Formula & Symmetry & System & Functional & Remark & Result \\
\hline
InGaTe$_{3}$ & Cc, monoclinic & - & ML-r2SCAN & - & ε$_{elec}$ from r2SCAN 9 \\
amorphous In65Hf23Zr12 oxide & - & - & ML-r2SCAN+rVV10 & a learned potential made the glass & dens. 7.3 g/cm^3 \\
La2IrRuO7 & P-4m2 & - & ML-r2SCAN & - & shear modulus 69 GPa \\
(01$\bar{1}$) CoTa$_{17}$N$_{9}$ surface & P1, triclinic & - & ML-r2SCAN & - & specific surface energy 2.9 J/m² \\
P2/c MgWO4(110) on I4/mmm Ba2ZnN2(001) & - & - & ML-r2SCAN+rVV10 with HSE06 band edges & - & valence band offset E$_{v}$(film) − E$_{v}$(substrate) -4.3 eV \\
fcc gold & - & isolated Ge solute atom & ML-r2SCAN & - & heat of solution with respect to the pure elemental solute 0.6 eV \\
C$_{11}$H$_{17}$N$_{5}$S$_{2}$ & P$\bar{1}$, triclinic & native N interstitial & ML-DD-RSH-CAM & further charges may be stable & E(+1/0) - E$_{VBM}$ 1.7 eV \\
Be$_{8}$Ga$_{9}$Si$_{3}$Sn$_{7}$RuN$_{29}$ & P1, triclinic & - & ML-HSE06 & - & predicted VBM–CBM gap 2.2 eV \\
FeAl$_{3}$ (iron trialuminide) & I4/mmm, tetragonal & (112) surface & ML-r2SCAN & - & r2SCAN-calculated oxygen adsorption energy ΔE_O -1.5 eV \\
Ba0.5Ca0.5TiO3/AgTaO3 on PbSn0.5Ti0.5O3(001) & - & - & an ML model of a dielectric-dependent hybrid with spin–orbit coupling & this method failed a lab check & valence band offset E$_{v}$(first layer) − E$_{v}$(second layer) -0.3 eV \\
tetragonal MnIr(110)/tetragonal ZrAl$_{3}$(001) interface & - & - & ML-r2SCAN+rVV10 & this method failed a lab check & work of separation per unit area 4.7 J/m² \\
Fr$_{2}$SiCl$_{6}$ & Fm$\bar{3}$m, cubic & - & ML-r2SCAN+rVV10 & - & m$_{e}$* 0.6 m₀ \\
tellurium in copper at 500 K & - & - & ML-r2SCAN & - & grain boundary segregation free energy -1.0 eV \\
C10H8N2O8 & P-1 & C migration by the vacancy mechanism, charge: 3, path: the easiest & ML-HSE06 on a learned potential's paths & - & E$_{m}$ 1.1 eV \\
Pb$_{5}$La$_{2}$S$_{8}$ & P6$_{3}$/mmc, hexagonal & - & ML-r2SCAN+rVV10 & without LO-TO splitting & ω$_{max}$(Γ) 282 cm-1 \\
MgCu$_{4}$Sb$_{2}$ & P4$_{2}$/mnm, tetragonal & - & ML-r2SCAN & - & plasma frequency ω$_{p}$ 3.6 eV \\
(101) Ac$_{3}$GeS$_{2}$ surface & Pmma, orthorhombic & - & ML-r2SCAN & - & specific surface energy 0.7 J/m² \\
ZnI$_{2}$ (zinc(II) iodide) & P4$_{2}$/nmc, tetragonal & - & ML-r2SCAN and r2SCAN+rVV10 & - & static ε$_{r}$ 7 \\
cubic ScPt$_{3}$(111)/cubic BP(100) interface & - & - & ML-r2SCAN+rVV10 & this method failed a lab check & work of separation per unit area 3.4 J/m² \\
Si$_{0.8}$Zr$_{0.2}$O$_{2}$ on top of 1L MoS$_{2}$ & - & - & ML-r2SCAN with hybrid band edges & a learned potential made the glass; this method failed a lab check & CBO (insulator relative to the semiconductor) 2.8 eV \\
SrZrTeO$_{6}$ & P312, trigonal & - & ML-r2SCAN & - & isotopically pure average lattice thermal conductivity at 300 K (r2SCAN, BTE) 5 W/m-K \\
Ni$_{3}$Zn$_{2}$P & R$\bar{3}$m, rhombohedral & - & ML-r2SCAN & - & shear modulus 66 GPa \\
crystalline W$_{3}$VN$_{4}$ on a HfO$_{2}$ substrate, with 7 O/nm² at the interface & - & - & ML-r2SCAN & a learned potential made the glass; this method failed a lab check & WF_eff 5.3 eV \\
SrFe$_{3}$Ge$_{2}$Pt$_{6}$ & C2/m, monoclinic & - & ML-r2SCAN & - & shear modulus 50 GPa \\